ML estimates for possibly hypothetical materials (not calculations)

We ran ML-r²SCAN with HSE06 band edges on Cl incorporated on the Se sublattice in Na₄MoSe₅ in No. 79 (remark: further charges may be stable) and found that its acceptor level (−1/0) above E_v is 1.3 eV. When a S-on-Na antisite in NaPuSeS in No. 160 is calculated with ML-r²SCAN+rVV10 with HSE06 band edges (remark: further charges may be stable), the acceptor level (−1/0) above E_v is 0.7 eV. We ran ML-HSE on the Cu interstitial in bismuth tetratitanate (Bi₂Ti₄O₁₁) in No. 15 (remark: further charges may be stable) and found that its acceptor level (−1/0) above E_v is 3.4 eV. We ran ML-HSE on N on Se's site in Pa2Se5 in Pbcn (remark: further charges may be stable) and found that its acceptor level (−1/0) above E_v is 0.0 eV.